Machine-learning estimates, not calculations

Within ML-r2SCAN+rVV10, a ZrTe2(0001) [P-3m1]/PtCoO2(01-12) [R-3m] stack is found to have an ideal work of separation of 0.6 J/m^2.
Within ML-r2SCAN+rVV10, a Ti2AlC(0001) [P63/mmc]/Rh(100) [Fm-3m] stack is found to have an ideal work of separation of 6.4 J/m^2.
a Zr5Si3(10-10) [P63/mcm]/SrHfO3(010) [Pnma] stack was studied in ML-r2SCAN+rVV10 (remark: this method failed a lab check: work of separation), where its ideal work of separation equals 1.9 J/m^2.
Fm-3m TbAs(100) on P4/mmm BaNb4O6(001) was studied in ML-r2SCAN+rVV10, where its ideal work of separation equals 1.8 J/m^2.
Within ML-r2SCAN+rVV10, an AuSn(10-10) [P63/mmc]/Pt(110) [Fm-3m] stack is found to have an ideal work of separation of 3.2 J/m^2.
Within ML-r2SCAN+rVV10, a MgB9N(0001) [R-3m]/Si2N2O(100) [Cmc21] stack is found to have an ideal work of separation of 2.7 J/m^2.
a V3B2(201) [P4/mbm]/Ir(100) [Fm-3m] stack was studied in ML-r2SCAN+rVV10, where its ideal work of separation equals 6.1 J/m^2.
Within ML-r2SCAN+rVV10, a PdSb2(110) [Pa-3]/V3Ge(110) [Pm-3n] stack is found to have an ideal work of separation of 3.9 J/m^2.